We used a machine-learned model to estimate what the named method would give for every value below; these are not calculations or measurements. Some random noise has been added.

When a layer of Ru(0001) on a substrate of BaO-ended BaZrO3(001) (cubic perovskite structure) with 6.6e14 F atoms per square centimetre sandwiched between them (remark: this method failed a lab check: a work of adhesion's change between two substrates) is treated with ML-estimated r2SCAN+rVV10, the relaxed work of separation (cost per unit area of detaching the film, with the impurity on the more favourable face) is 1.0 J/m2.
ML-estimated HSE06 neutral-interstitial binding energy for the vacancy-centred Te2V cluster in Ge with a single Pd interstitial attached: 2.32 eV.
Our ML-estimated HSE06 estimate of the pair binding energy (energy of the isolated neutral defects minus that of the neutral pair) for the nearest-neighbour pair of substitutional Pt on the Si site and the Co_Si substitutional defect in silicon is 0.6 eV.
The ML-estimated r2SCAN result for the interface segregation energy of an interface between NbCr2 and Si(111) containing the Zr interstitial (remark: an idealized interface) is -2.86 eV.
For the Mo(110)-on-NbB(111) (CrB structure) interface carrying an amount of S equivalent to 2/3 ML (remark: not checked against measurements), the relaxed film-substrate work of separation at the ML-estimated r2SCAN level of theory is 1.3 J/m².
What does ML-estimated HSE06 give for the neutral-pair binding energy of the Be-on-Zn substitution directly beside the O-on-S substitution in zinc-blende ZnS? 0.6 eV.
With the ML-estimated HSE06 functional, the pair binding energy (neutral charge states, negative if unbound) for a single Ca atom replacing Ge as a nearest neighbour of the Li interstitial in quartz-type GeO2 works out to about 5.11 eV.
